ML-r2SCAN predicts that Al$_{0.46}$Si$_{0.36}$Y$_{0.18}$O$_{1.12}$N$_{0.373}$ glass (remark: a learned potential made the glass) has a formation energy of -2.7 eV/atom.

ML-r2SCAN+rVV10 with HSE06 band edges gives a film of hexagonal Co(10$\bar{1}$0) on cubic K$_2$O(111) (remark: this method failed a lab check) an electron barrier of 2.5 eV.

ML-r2SCAN+rVV10 gives the (010) surface of InAl2N3 (Cmc21) an ionization energy of 5.6 eV.

ML-r2SCAN gives a neutral vacancy on the germanium sublattice ($\mathrm{V_{Ge}}$) in Ge$_2$Ag (I4/mmm) (Ge-rich) a formation energy of 0.2 eV.